Machine-learning estimates for real and hypothetical materials.

Within ML-DFT-r2SCAN, the (1 0 0) surface of orthorhombic FeNiP [#38] is found to have a hydrogen adsorption energy calculated with the r²SCAN functional of -0.4 eV.

Within ML-RPBE, the (0001) surface of trigonal CoIr<sub>3</sub>Te<sub>8</sub> [#164] is found to have a DFT (RPBE) adsorption energy for O* of 1.7 eV.

Within ML-DFT-r2SCAN, the (31-1) surface of Ta2Cr2C3 [C2/m] is found to have a fluorine adsorption energy calculated with the r²SCAN functional of -1.8 eV.

Within ML-RPBE, the (1 0 0) surface of monoclinic Ga<sub>2</sub>MnSn [#14] is found to have a DFT (RPBE) adsorption energy for H* of 0.0 eV.

Within ML-BEEF-vdW, on RPBE's structures, the (001) surface of Sn4As3S [Amm2] is found to have an energy of adsorption E<sub>ad</sub> of hydrogen at the BEEF-vdW level of 0.2 eV.

Within ML-RPBE, the (10-1) surface of Ti2VNi3Ir3 [Cm] is found to have an E<sub>ads</sub> of CO (RPBE) of -1.9 eV.

The (1 0 0) surface of monoclinic AlCoFe<sub>3</sub> [#8] was studied in an ML model of the study of adsorption in HSE06 (starting from r²SCAN's structures), where its HSE06 adsorption energy of N equals -0.9 eV.

The (1 1 0) surface of tetragonal Ba<sub>2</sub>Bi [#139] was studied in ML-RPBE, where its DFT (RPBE) adsorption energy for H* equals -0.4 eV.

The (01-15) surface of rhombohedral Ca<sub>2</sub>Rh<sub>3</sub>Zn [#166] was studied in an ML model of the study of adsorption in HSE06 (starting from r²SCAN's structures), where its energy of adsorption of CH<sub>3</sub> from the Heyd–Scuseria–Ernzerhof (HSE06) functional equals 0.2 eV.

The (1 1 0) surface of orthorhombic GaSnTi<sub>6</sub> [#38] was studied in an ML model of the study of adsorption in HSE06 (starting from r²SCAN's structures), where its HSE06 adsorption energy of H equals -1.3 eV.

The (1 1 1) surface of cubic Rh<sub>3</sub>Ru [#221] was studied in ML-RPBE, where its DFT (RPBE) adsorption energy for H* equals -0.4 eV.

The (0 0 1) surface of monoclinic Fe<sub>2</sub>Pd<sub>8</sub>V [#12] was studied in an ML model of the study of adsorption in HSE06 (starting from r²SCAN's structures), where its energy of adsorption of OH from the Heyd–Scuseria–Ernzerhof (HSE06) functional equals 0.2 eV.

The (1 0 1) surface of tetragonal AsCo<sub>2</sub>GeSr [#107] was studied in ML-RPBE, where its DFT (RPBE) adsorption energy for H* equals -0.3 eV.

Within ML-RPBE, the (1 0 0) surface of monoclinic La<sub>6</sub>Pd<sub>5</sub> [#12] is found to have a DFT (RPBE) adsorption energy for S* of -3.2 eV.

Within ML-RPBE, the (1 5 0) surface of orthorhombic CoSi<sub>3</sub>Y [#65] is found to have a DFT (RPBE) adsorption energy for H* of -0.4 eV.

Within ML-BEEF-vdW, on RPBE's structures, the (1 1 0) surface of cubic Ir<sub>3</sub>W [#225] is found to have an energy of adsorption E<sub>ad</sub> of nitrogen at the BEEF-vdW level of -1.0 eV.